Estimated by a model fitted to DFT

β-gallium(III) oxide (C2/m), complex of a nitrogen atom occupying an oxygen lattice site and an aluminum atom occupying a gallium lattice site; ML-estimated HSE06 (remark: shallow levels aren't counted); ε(3+/2+) − E_v 0.88 eV